ML-DFT (r2SCAN) predicts that P2TeO8 (#12) has a predicted band-gap energy of 2.19 eV.
ML-DFT (r2SCAN) predicts that Ti8Si2Sb (#12) has a predicted band-gap energy of 0.00 eV.
ML-r2SCAN+U predicts that Ti7Se13 (#2) has a predicted band-gap energy of 0.00 eV.
ML-r2SCAN+rVV10 predicts that Pd3TeS3 (#176) has a predicted band-gap energy of 0.00 eV.
ML-DFT (r2SCAN) gives Ca2MgGa4Al3 (#115) a predicted band-gap energy of 0.00 eV.
ML-r2SCAN+rVV10 predicts that Dy3InSe2 (#71) (remark: 4f levels left out) has a predicted band-gap energy of 0.00 eV.
ML-r2SCAN+U predicts that CaV6Cr3PO17 (#4) has a predicted band-gap energy of 0.70 eV.
ML-r2SCAN+rVV10 gives La2InBi5 (#65) a predicted band-gap energy of 0.00 eV.
ML-r2SCAN+rVV10 gives FrTl4H5 (Immm) a predicted band-gap energy of 1.34 eV.
ML-DFT (r2SCAN) gives NaGdI4 (#10) a predicted band-gap energy of 2.35 eV.
ML-DFT (r2SCAN) predicts that SrTa3O6 (#182) has a predicted band-gap energy of 0.00 eV.
ML-DFT (r2SCAN) predicts that Sr3Mg9Al5Au8 (#12) has a predicted band-gap energy of 0.00 eV.